Rough figures, taken from calculations and perturbed at random

[approximate HSE06] 3C-SiC, Al on Si's site next to P on Si's site: binding energy of the complex formed via Al_Si(-1) + P_Si(+1) → Al_Si–P_Si(0) = 0.18 eV
[approximate HSE06] tetragonal GeO2, Si_Ge-H_i pair: binding energy (positive if they attract) (Fermi level at mid-gap) = 0.17 eV
[approximate HSE06] ferroelectric orthorhombic HfO2, nearest-neighbor pair of Ta substituting for Hf and Si substituting for Hf: position of the -1/-2 level above the VBM = 4.99 eV
[approximate HSE06] zinc-blende BAs, nearest-neighbour pair of Be on the B sublattice and the Si-on-As substitution: neutral binding energy = -0.02 eV
[approximate HSE06] sapphire (Al2O3), substitutional silicon on the aluminum sublattice beside substitutional magnesium on the aluminum sublattice (remark: some electrons of Mg_Al–Si_Al(-4) may be the host's own; some electrons of Si_Al(-3) may be the host's own): association energy for Mg_Al(-1) + Si_Al(-3) → Mg_Al–Si_Al(-4) = -0.37 eV
[approximate r2SCAN] wurtzite BeO, +1 state of the Co interstitial, unpaired electrons: 2: migration energy (within the (0 0 1) plane) = 1.06 eV
[approximate HSE06] wurtzite GaN, Be_Ga-V_Ga pair (remark: Be_Ga–v_Ga(0) can rearrange into a lower defect; Be_Ga–v_Ga can rearrange into a lower defect): binding energy (positive if they attract) (Be_Ga(-1) + v_Ga(+1) → Be_Ga–v_Ga(0)) = 0.47 eV
[approximate HSE06] ZnS (F-43m), interstitial Zr atoms, q = +2, zinc-blende: migration barrier (in all three dimensions) = 1.03 eV